Values estimated by a neural network for known or invented materials (not simulated directly).

amorphous Ge₂₃Si₁₉Te₅₈ | ML-r2SCAN+D3 (remark: a learned potential made the glass) | estimated band gap (tail states excluded) 1.12 eV
amorphous Te₇S₉₃ | ML-r2SCAN+D3 (remark: a learned potential made the glass) | estimated band gap (tail states excluded) 2.19 eV
amorphous 56.9Sc₂O₃·37.4SiO₂·5.7Al₂O₃ | ML-r²SCAN (remark: a learned potential made the glass) | estimated bandgap with tail states 4.21 eV
amorphous Y₀.₆₃Ta₀.₃₇O₁.₃₆N₀.₃₄ | ML-HSE (remark: a learned potential made the glass) | estimated bandgap with tail states 3.96 eV